# Properties predicted by machine learning for possibly hypothetical materials

Compound & Space group & System & Method & Remark & Result \\
\hline
(100)-oriented Cs$_{2}$AgAuO$_{2}$ surface & Fmmm & - & ML-r2SCAN & - & ionization potential 2.91 eV \\
Al$_{24}$GeSi$_{5}$O$_{48}$ & P2/m & - & ML-r2SCAN & - & hole mass 8.6 m_e \\
amorphous Ti78La22 oxide & - & - & ML-r²SCAN+rVV10 & a learned potential made the glass & Young's modulus 111 GPa \\
MnAl$_{2}$Sn & Cmcm & - & ML-r2SCAN & - & bulk modulus 69 GPa \\
Gd$_{2}$Ti$_{2}$O$_{7}$ (100) (Fd-3m) covered by NdB$_{6}$ (111) (Pm-3m) & - & - & ML-r²SCAN+rVV10 & this method failed a lab check & work of separation 1.11 J/m² \\
La3Mn2Co3O11 & Pbam & - & ML-r2SCAN & - & formation energy -2.47 eV/atom \\
CsGe3BP4 & P21/m & - & ML-vdW-DF-cx & - & formation energy -0.21 eV/atom \\
interface of Al$_{0.4375}$Ga$_{0.5625}$As$_{0.75}$P$_{0.25}$ with Al$_{0.0625}$Ga$_{0.9375}$As, (001) orientation, at the in-plane lattice constant of GaAs & - & - & ML-HSE06+SOC & this method failed a lab check & hole barrier from the first layer into the second -0.30 eV \\
Zr$_{4}$RhIr & Imm2 & - & ML-r2SCAN & - & plasma frequency 3.15 eV \\
interface of In$_{0.125}$Ga$_{0.875}$As with In$_{0.125}$Al$_{0.875}$P, (001) orientation, at the in-plane lattice constant of GaAs & - & - & ML-HSE06+SOC & this method failed a lab check & electron barrier from the first layer into the second -0.04 eV \\
Ba$_{3}$SbN & P6$_{3}$/mmc & Ba-site Na (Na$_\text{Ba}$), in the growth that favours it most & ML-r²SCAN+rVV10 with HSE06 band edges & further charges may be stable & formation energy with Fermi level in mid gap 0.47 eV \\
monolayer h-BN contacted by TiSe$_{2}$ & - & - & ML-r²SCAN+rVV10 & - & unrelaxed work of separation 0.26 J/m² \\
Ag$_{3}$TaTe$_{2}$Se$_{2}$ & Cmm2 & - & ML-r²SCAN+rVV10 & - & bulk modulus 22.5 GPa \\
Ba3Y2O6 & I4/mmm & interstitial H & an ML model of the study of a defect (r²SCAN, against HSE06's band edges) & further charges may be stable & defect's formation energy in mid-gap, under the growth that favours it 0.40 eV \\
largely disordered La$_{3}$Ru/amorphous ZrO$_{2}$ stack & - & - & ML-r2SCAN & a learned potential made the glass; this method failed a lab check & effective work function 3.52 eV \\
SiC$_{2}$N$_{4}$ (100) (Pn-3m)/CdSe (10-10) (P6$_{3}$mc) heterostructure & - & - & ML-r²SCAN+rVV10 with HSE06 band edges & - & valence offset (film less substrate) -1.19 eV \\